# Properties predicted by machine learning for materials that may not exist (not simulated directly)

The Cl_O defect in Ba2Sn3O8 (space group C2/m) (in the growth that favours it most) was studied in ML-r2SCAN with HSE06 band edges (remark: further charges may be stable), where its formation energy ΔEf with the Fermi level at the center of the bandgap equals 0.48 eV.
Nd4TiSb3As3 (space group P-43m) was studied in ML-r2SCAN+rVV10, where its shear modulus equals 35.3 GPa.
Cu2ZnGeS4(001) with an Au(111) overlayer was studied in ML-r2SCAN+rVV10 with HSE06 band edges (remark: this method failed a lab check), where its barrier height ΦBn equals 0.87 eV.
the GaN(10−10)/Ir(001) interface was studied in ML-r2SCAN+rVV10 with HSE06 band edges, where its barrier height ΦBn equals 1.65 eV.
Within ML-r2SCAN, the V_Pt^× defect in MgPd4Pt4 (space group I4/mmm) (Pt-rich) is found to have a ΔEf of 1.24 eV.
Within ML-RPBE, Pd4AsCo3(10-14) (space group R-3m) is found to have a DFT (RPBE) adsorption energy for H* of -0.31 eV.
Within ML-r2SCAN, Hf2TiInC (space group P4/mmm) is found to have a free-carrier plasma frequency of 2.89 eV.
Within ML-r2SCAN+U, MnBO3 (space group P-1) is found to have an average electron effective mass of 2.20 m_0.
Within ML-r2SCAN+rVV10 with HSE06 band edges, the GdTaO4(010)/ScAlN2(010) [wurtzite (10-10)] heterojunction (remark: 4f levels left out) is found to have a VBO (GdTaO4 − ScAlN2) of -2.81 eV.
Fm-3m TaN(100) on P-3m1 PtS2(0001) was studied in ML-r2SCAN+rVV10 with HSE06 band edges (remark: this method failed a lab check), where its barrier height ΦBn equals 0.58 eV.
Within ML-r2SCAN, the (110) surface of RbNaPbO3 (space group C2/c) is found to have an ionization potential of 4.25 eV.
Within ML-r2SCAN, Rb2Al2O(PO4)2 (space group P-1) (at 300 K) is found to have a κL (isotopically pure) of 1.20 W m⁻¹ K⁻¹.
ScCr7Te14Se2 (space group I-4m2) was studied in ML-vdW-DF3-opt2, where its estimated energy gap equals 0.00 eV.
Within ML-r2SCAN+U, Zr2TiO6(110) (space group C2/c) (from the bulk band edges) is found to have an ionization potential of 7.17 eV.
Within ML-r2SCAN, SiO2/HfO2 (amorphous, oxide dipole layer with Ac/Yb = 50/50, Ac + Yb dose: 3.6×10¹⁴ atoms/cm²) (remark: a learned potential made the glass; this method failed a lab check; the HfO2 is largely crystalline) is found to have a ΔVT of -0.468 V.
Within ML-r2SCAN, Sc3Cu2Zn7 (space group R-3m) is found to have a ΔHf of -0.31 eV per atom.